Estimates for ideal, clean interfaces

Formula & Functional & Remark & Work of separation [J/m²] \\
\hline
film of SnSe (010) [Cmcm] on CaF2 (110) [Fm-3m] & ML-r²SCAN+rVV10 & - & 0.38 \\
film of ZrTe5 (010) [Cmcm] on ScTe (10-10) [P6_3/mmc] & ML-r²SCAN+rVV10 & - & 0.5 \\
film of PmPo (100) [Fm-3m] on NiGe (001) [Pnma] & ML-r²SCAN+rVV10 & - & 1.5 \\
film of CuSe2 (010) [Pnnm] on Pt (100) [Fm-3m] & ML-r²SCAN+rVV10 & - & 2.16 \\
film of OsSb2 (010) [Pnnm] on Cu2GeS3 (010) [Cc] & ML-r²SCAN+rVV10 & - & 1.31 \\
film of Co2Si (100) [Pnma] on PdSi (011) [Pnma] & ML-r²SCAN+rVV10 & - & 3.96 \\
film of LaCuO3 (11-20) [R-3c] on InAs (110) [F-43m] & ML-r²SCAN+rVV10 & this method failed a lab check: work of separation & 1.5 \\
film of LaZn (100) [Pm-3m] on VIr3 (110) [Pm-3m] & ML-r²SCAN+rVV10 & - & 4.48 \\